Estimates, from a fitted model

# ML-estimated band gap [electronvolts]; ML-estimated thermal conductivity [W/(m K)]
Ag1 Ce1 Cs1 S3: 1.85 0.8
Ce1 Nb1 S4: 1.39 1.3
Na0.21K0.79Ag2PS4: 2.91 0.45
KSbSe1.88S0.12: 1.49 0.73
Ge1 O7 Pt2 Sc2: 2.27 5.2
Bi1 F1 S1: 1.73 1.3
BaGd0.15La0.85BS4: 3.40 1.0
RuSi0.46Ge0.54: 0.19 6.5
Al0.77In0.23As0.8Sb0.2: 1.70 7.0
CdCl0.8F1.2: 5.80 2.2
SrLiB1.25Bi3.75O9: 3.08 1.0
KLu0.96Yb0.04S2: 3.98 3.3
K6Sr3As6P2O26: 4.94 1.4
Rb2Sr(SeO3)2: 5.01 1.2
LiNb0.98V0.02O3: 3.75 4.1
RbSb0.95Sm0.05Se2: 1.49 0.61
C0.32Ga0.68N: 3.65 8
Cd0.25Mg0.75Cr2Se4: 1.34 2.7
Mo0.26Ti0.74O0.22Se1.78: 0.23 1.7
ZnS0.92O0.08: 3.28 7.1
InAs0.72Sb0.28: 0.19 8
C0.3Hf0.7H6BF4N3: 5.65 1.5
MoS1.8O0.2: 1.78 27
Ba3 S7 Zr1: 2.32 1.0